TiPd4Ge (titanium palladium germanide) (space group C2/m, No. 12) | ML-r²SCAN | r.m.s. Fermi speed: 4.40 ×10⁵ m/s
La2Pd4Zn3In intermetallic (space group P-4m2, No. 115) | ML-r²SCAN | r.m.s. Fermi speed: 5.09 ×10⁵ m/s